Estimated by a model fitted to DFT

formula	space group	case	theory	remark	result
β-Si3N4	P63/m	S on N's site next to interstitial Si	estimated DFT-HSE06	shallow levels aren't counted	charge-state transition level (-/2-) referenced to the VBM 5.5 eV
Si (silicon)	-	N on a lattice site complexed with Pd on a lattice site	ML-estimated DFT-HSE06	-	complex binding energy (positive = bound) for E$_F$ at the VBM 1.09 eV
CdTe (cadmium telluride)	-	Zr at the Cd position complexed with a Te-site vacancy	surrogate DFT-HSE06	shallow levels aren't counted	charge-state transition level (2+/0) under the CBM 0.19 eV
m-hafnia	-	B at the Hf position complexed with an interstitial F atom	surrogate DFT-HSE06	shallow levels aren't counted	acceptor ionization energy (0/-) 1.82 eV
α-quartz SiO2	P3221	interstitial Cr next to interstitial Cu	ML-DFT-HSE06	-	complex binding energy (positive = bound) for E$_F$ at the VBM -2.42 eV
AlN (aluminum nitride)	-	Ca at the Al position complexed with antisite N on the Al sublattice	estimated DFT-HSE06	shallow levels aren't counted	charge-state transition level (-/2-) referenced to the VBM 3.66 eV
4H-SiC	P63mc	interstitial Li next to interstitial N	ML-DFT-HSE06	-	complex binding energy (positive = bound) for (Li$_{\mathrm{i}}$–N$_{\mathrm{i}}$)$^{••}$ formed from Li$_{\mathrm{i}}^{•}$ + N$_{\mathrm{i}}^{•}$ 0.34 eV
CuAu-I ordered In$_{0.5}$Ga$_{0.5}$As	-	B at the Ga position complexed with Na at the Ga position, chemically ordered alloy	ML-predicted DFT-HSE06	-	complex binding energy (positive = bound) for (B$_{\mathrm{Ga}}$–Na$_{\mathrm{Ga}}$)′′ formed from B$_{\mathrm{Ga}}^{×}$ + Na$_{\mathrm{Ga}}$′′ 0.2 eV
HfZrO4	Pc	Cd on Hf's site next to Sb on Zr's site, an ordered alloy	ML-estimated DFT-HSE06	-	complex binding energy (positive = bound) for neutral pair from neutral constituents 3.68 eV
cubic boron arsenide	-	Be at the B position complexed with In at the B position	ML-DFT-HSE06	-	complex binding energy (positive = bound) for (Be$_{\mathrm{B}}$–In$_{\mathrm{B}}$)$^{×}$ formed from Be$_{\mathrm{B}}$′ + In$_{\mathrm{B}}^{×}$ + h⁺ 0.2 eV
anatase (titanium dioxide)	-	Cu at the Ti position complexed with Si at the O position	ML-DFT-HSE06	shallow levels aren't counted	charge-state transition level (+/-) referenced to the VBM 3.4 eV
α-quartz germania	P3$_1$21	Sn at the Ge position complexed with an interstitial N atom	surrogate DFT-HSE06	shallow levels aren't counted	acceptor ionization energy (0/-) 3.45 eV
h-boron nitride	P6$_3$/mmc	Na at the B position complexed with Y at the B position	ML-estimated DFT-HSE06	-	complex binding energy (positive = bound) for neutral pair from neutral constituents 1.99 eV
hexagonal lanthana	-	interstitial Be diffusion, neutral	surrogate DFT-r2SCAN	-	migration barrier 1.19 eV
GaN (gallium nitride)	-	La at the Ga position complexed with an interstitial Co atom	surrogate DFT-HSE06	-	complex binding energy (positive = bound) for neutral pair from neutral constituents 0.22 eV
zinc-blende Si$_{0.5}$Ge$_{0.5}$	F-43m	Bi at the Ge position complexed with an interstitial F atom, chemically ordered alloy	estimated DFT-HSE06	-	complex binding energy (positive = bound) for (Bi$_{\mathrm{Ge}}$–F$_{\mathrm{i}}$)$^{×}$ formed from Bi$_{\mathrm{Ge}}^{•}$ + F$_{\mathrm{i}}$′ 0.54 eV
rhombohedral LaAlO3	R-3c	interstitial Cr next to interstitial H	ML-predicted DFT-HSE06	shallow levels aren't counted	charge-state transition level (3+/2+) referenced to the VBM 2.57 eV
InP (indium phosphide)	-	Na at the In position complexed with an interstitial O atom	ML-predicted DFT-HSE06	shallow levels aren't counted	acceptor ionization energy (0/-) 0.44 eV
molybdenite (molybdenum disulphide)	P6$_3$/mmc	As at the Mo position complexed with an interstitial Na atom	estimated DFT-HSE06	-	complex binding energy (positive = bound) for (As$_{\mathrm{Mo}}$–Na$_{\mathrm{i}}$)$^{×}$ formed from As$_{\mathrm{Mo}}$′ + Na$_{\mathrm{i}}^{•}$ 0.64 eV
monoclinic zirconium dioxide	P2$_1$/c	Al at the Zr position complexed with an interstitial Na atom	ML-DFT-HSE06	-	complex binding energy (positive = bound) for neutral pair from neutral constituents 5.18 eV
β-gallium(III) oxide	-	V$_{\mathrm{Ga}}$-mediated W$_{\mathrm{Ga}}$ diffusion, neutral	ML-predicted DFT-HSE06	-	migration barrier 3.26 eV
GaAs (gallium arsenide)	-	As-site vacancy complexed with an interstitial Li atom	ML-DFT-HSE06	-	complex binding energy (positive = bound) for neutral pair from neutral constituents 1.51 eV
cubic Y2O3	Ia-3	Si on Y's site next to Sn on Y's site	surrogate DFT-HSE06	-	complex binding energy (positive = bound) for neutral pair from neutral constituents 2.39 eV
MgO (magnesium oxide)	-	interstitial Mn diffusion, +1 charge state	ML-predicted DFT-HSE06	-	migration barrier 0.46 eV
ZnO (zinc oxide)	-	B at the Zn position complexed with La at the Zn position	ML-estimated DFT-HSE06	-	complex binding energy (positive = bound) for neutral pair from neutral constituents -0.09 eV
alpha-aluminum oxide	R-3c	N at the O position complexed with an interstitial Li atom	ML-predicted DFT-HSE06	-	complex binding energy (positive = bound) for (N$_{\mathrm{O}}$–Li$_{\mathrm{i}}$)′′ formed from N$_{\mathrm{O}}$′ + Li$_{\mathrm{i}}$′ 0.03 eV
ZnSe (zinc selenide)	-	Ga at the Zn position complexed with Ge at the Zn position	ML-estimated DFT-HSE06	-	complex binding energy (positive = bound) for neutral pair from neutral constituents 0.22 eV
zinc-blende ZnS	-	As at the Zn position complexed with C at the Zn position	ML-estimated DFT-HSE06	-	complex binding energy (positive = bound) for E$_F$ at the CBM 0.15 eV
Si2N2O	Cmc21	C on N's site next to Cu on Si's site	ML-predicted DFT-HSE06	-	complex binding energy (positive = bound) for E$_F$ at the VBM 2.14 eV
HfSiO$_4$ (hafnium silicate)	I4$_1$/amd	Ag at the Si position complexed with Y at the Si position	ML-DFT-HSE06	-	complex binding energy (positive = bound) for (Ag$_{\mathrm{Si}}$–Y$_{\mathrm{Si}}$)$^{••}$ formed from Ag$_{\mathrm{Si}}^{•}$ + Y$_{\mathrm{Si}}^{•}$ 0.44 eV
AlAs (aluminum arsenide)	-	interstitial Lu diffusion, +3 charge state	ML-predicted DFT-r2SCAN	-	migration barrier 1.75 eV
InGaZnO$_4$ (IGZO)	P2/m	Hf at the Ga position complexed with Hf at the In position, chemically ordered alloy	estimated DFT-HSE06	-	complex binding energy (positive = bound) for E$_F$ at the CBM -0.03 eV